Neural-network predictions for real and hypothetical materials (not simulated directly).

With ML-HSE06 with spin–orbit coupling, we obtain for the In0.1875Ga0.8125As0.5Sb0.5–Al0.8125Ga0.1875As0.625Sb0.375 heterointerface, strained to Hg0.3125Mg0.6875S (001) (remark: this method failed a lab check) a valence band step from Al0.8125Ga0.1875As0.625Sb0.375 to In0.1875Ga0.8125As0.5Sb0.5 of 0.53 eV.

Calculations on Sr2MgP2 (space group Iba2) with ML-DFT-r2SCAN (remark: without LO-TO splitting) yield a highest-frequency Γ mode without LO–TO splitting of 335 cm^-1.

With ML-DFT-r2SCAN, we obtain for Mn4NaGeN2 (space group Pmc21, orthorhombic) a Drude plasma frequency of 1.86 eV.

Calculations on P vacancy diffusion in Ag7PSe6 (space group P213, cubic) (ion charge: 2, path: the easiest) with ML-r2SCAN+rVV10 on a learned potential's paths yield a migration energy of 1.10 eV.

Calculations on a-Si89P11 with ML-r2SCAN with HSE06's shift (remark: a learned potential made the glass; this method failed a lab check) yield a predicted Tauc-plot optical bandgap of 1.40 eV.

With ML-r2SCAN with hybrid band edges, we obtain for the Si0.9Sc0.1O1.95/InGaAs2 interface (remark: a learned potential made the glass; this method failed a lab check) a conduction band discontinuity (Si0.9Sc0.1O1.95 minus InGaAs2) of 4.66 eV.

Calculations on TiCu63 (space group Fm-3m, cubic) with ML-DFT-r2SCAN yield a shear elastic modulus of 55 GPa.

Calculations on a (201)-oriented ordered Zn0.2Cd0.8O surface (space group C2/m, monoclinic) with ML-DFT-r2SCAN yield a work function Φ of 4.89 eV.

With ML-HSEsol, we obtain for Sr3Ge4P6 (space group P21/m, monoclinic) (remark: without LO-TO splitting) a highest-frequency Γ mode without LO–TO splitting of 401 cm^-1.

With ML-r2SCAN+rVV10, we obtain for C15H19IN2O2Cl (space group P-1, triclinic) a formation energy from the elements of -0.17 eV/atom.

Calculations on ThSbF (space group I41md, tetragonal) with ML-r2SCAN+rVV10 yield a formation energy from the elements of -2.50 eV/atom.

With an ML model of a learned potential, we obtain for amorphous La64Si36 oxynitride with 24% N a mass density of 5.28 g/cm3.

Calculations on a MnPt(110)/MgSc2S4(110) stack with ML-r2SCAN+rVV10 with HSE06 band edges (remark: this method failed a lab check) yield a Schottky barrier height for electrons of 0.46 eV.

Calculations on LaGdCl6 (space group R3, rhombohedral) (T/K = 300) with ML-r2SCAN+rVV10 yield a lattice contribution to thermal conductivity in the isotopically pure limit of 0.78 W/m·K.

Calculations on a Tc3Pt electrode on HfO2 with ML-DFT-r2SCAN (remark: a learned potential made the glass; this method failed a lab check) yield a Φm,eff of 4.30 eV.

With ML-r2SCAN with hybrid band edges, we obtain for the Hf0.9B0.1O1.95/Ge interface (remark: a learned potential made the glass; this method failed a lab check) a conduction band discontinuity (Hf0.9B0.1O1.95 minus Ge) of 2.79 eV.

With ML-DFT-HSE06, we obtain for a (110)-oriented Ba4RhSbO8 surface (space group Cmmm, orthorhombic) (from the bulk band edges) an ionization energy of 3.42 eV.

With ML-r2SCAN, quasi-harmonic to first order, we obtain for Sr2RuS4 (space group P21/c) a mean linear thermal expansion coefficient at 300 K from r2SCAN of 13.3 10⁻⁶/K.

With ML-r2SCAN+rVV10 on a learned potential's paths, we obtain for La vacancy diffusion in La2YAgS5 (space group Cmc21, orthorhombic) (ion charge: 2, path: the easiest) a migration energy of 1.76 eV.

With ML-r2SCAN+rVV10, we obtain for SnSe2 monolayer contacted by AuIn2(111) a work of separation without relaxation of 0.83 J m⁻².

Calculations on Pt2ZrO6 (space group P-31m, trigonal) with ML-DFT-HSE06 yield a high-frequency dielectric constant ε∞ of 6.21.

Calculations on a-S49Se44Ge7 with ML-r2SCAN+rVV10 (remark: a learned potential made the glass) yield a formation energy of 0.05 eV/atom.

Calculations on the (113) surface of TaPd6Cu (space group P4/mmm) with ML-DFT-r2SCAN yield a work function Φ of 4.80 eV.

With ML-DFT-r2SCAN, we obtain for a crystalline Zr3TaC4 electrode on HfSiO4 (remark: a learned potential made the glass; this method failed a lab check) a Φm,eff of 4.35 eV.

With ML-r2SCAN+rVV10, we obtain for the LaSn3(110)/Zn2SnO4(011) [spinel (111)] interface (remark: this method failed a lab check) an ideal work of separation (W_sep) of 1.86 J m⁻².

With ML-DFT-HSE06, we obtain for a-Se39Ga36Ge16Si9 (remark: a learned potential made the glass) a predicted band gap Eg excluding band-tail states of 2.08 eV.

Calculations on Sc3SnO (space group Cmcm, orthorhombic) with ML-DFT-r2SCAN yield a predicted band-gap energy of 0.00 eV.

With an ML model of the study of adsorption in HSE06+D4 (starting from r2SCAN+rVV10's structures), we obtain for a (010)-oriented Sc2S3 surface (space group Fddd, orthorhombic) an energy of adsorption of oxygen from D4-corrected HSE06 of 1.35 eV.

Calculations on MgPt6Tl (space group Fm-3m, cubic) with ML-DFT-r2SCAN yield a bulk modulus K of 205 GPa.

With ML-r2SCAN+rVV10, we obtain for the Ca3SiO(110)/Ba3Nb2O8(01-12) interface (remark: this method failed a lab check) an ideal work of separation (W_sep) of 1.09 J m⁻².

Calculations on H vacancy in C16H20Cl2N4O4 (space group C2) with ML-DD-RSH-CAM (remark: further charges may be stable) yield a (0/−1) acceptor level above the valence band of 3.47 eV.

Calculations on Sr3MgO4 (space group Pm-3m) with ML-DFT-HSE06 yield a high-frequency dielectric constant ε∞ of 3.47.